Surrogate-model predictions for real and hypothetical materials.

compound & space group & theory & spin-splitting energy ΔE (VB) [meV] \\
\hline
triclinic C$_{14}$H$_{13}$P$_{5}$O$_{2}$S & P$\bar{1}$, No. 2 & ML-r2SCAN with spin–orbit coupling & 0.00 \\
cubic SrY$_{2}$O$_{4}$ (strontium yttrium oxide) & Fd$\bar{3}$m, No. 227 & ML-r2SCAN with spin–orbit coupling & 0.00 \\
RbScW2O8 & P2/c & ML-r2SCAN with spin–orbit coupling & 0.00 \\
Li3(O2)F & R-3c & ML-r2SCAN with spin–orbit coupling & 0.00 \\
rhombohedral AsAgP$_{2}$Te$_{6}$ & R$\bar{3}$, No. 148 & ML-r2SCAN with spin–orbit coupling & 0.00 \\
monoclinic LiGaSSe & Cc, No. 9 & ML-r2SCAN with spin–orbit coupling & 1.18 \\
triclinic C$_{16}$H$_{16}$Zr$_{2}$O$_{4}$ & P$\bar{1}$, No. 2 & ML-r2SCAN with spin–orbit coupling & 0.00 \\
orthorhombic Ca$_{3}$UN$_{4}$ & Pmn2$_{1}$, No. 31 & ML-r2SCAN with spin–orbit coupling & 7.34 \\
triclinic SrPd(SF$_{4}$)$_{2}$ & P1, No. 1 & ML-r2SCAN with spin–orbit coupling & 3.62 \\
tetragonal Ca$_{4}$P$_{2}$S & I$\bar{4}$2d, No. 122 & ML-r2SCAN with spin–orbit coupling & 0.00 \\
KTa(AsO4)2 & P-3 & ML-r2SCAN with spin–orbit coupling & 0.00 \\
trigonal SrSb$_{2}$O$_{6}$ (strontium metaantimonate) & P$\bar{3}$1m, No. 162 & ML-r2SCAN with spin–orbit coupling & 0.00 \\
cubic GeSi$_{7}$ & I$\bar{4}$3m, No. 217 & ML-r2SCAN with spin–orbit coupling & 0.01 \\
rhombohedral K$_{3}$Cu$_{3}$As$_{2}$ & R$\bar{3}$m, No. 166 & ML-r2SCAN with spin–orbit coupling & 0.00 \\
tetragonal CaSnO$_{2}$S & P4mm, No. 99 & ML-r2SCAN with spin–orbit coupling & 0.01 \\
Ba13Sn5As12P2 & Fddd & ML-r2SCAN with spin–orbit coupling & 0.00 \\
YN & P63/mmc & ML-r2SCAN with spin–orbit coupling & 0.00 \\
C6H8SrCl2N2 & P21/m & ML-r2SCAN with spin–orbit coupling & 0.00 \\
cubic Rb$_{2}$YGaI$_{6}$ & Fm$\bar{3}$m, No. 225 & ML-r2SCAN with spin–orbit coupling & 0.00 \\
rhombohedral Cs$_{2}$Pt(OH)$_{6}$ & R$\bar{3}$, No. 148 & ML-r2SCAN with spin–orbit coupling & 0.00 \\
triclinic C$_{22}$H$_{42}$Zn$_{2}$ & P$\bar{1}$, No. 2 & ML-r2SCAN with spin–orbit coupling & 0.00 \\
monoclinic Se$_{6}$H$_{8}$FNO & P2$_{1}$/c, No. 14 & ML-r2SCAN with spin–orbit coupling & 0.00 \\
rhombohedral B$_{22}$P$_{3}$S$_{4}$ & R$\bar{3}$m, No. 166 & ML-r2SCAN with spin–orbit coupling & 0.00 \\
orthorhombic TlMoAsO$_{6}$ & Ima2, No. 46 & ML-r2SCAN with spin–orbit coupling & 1.40 \\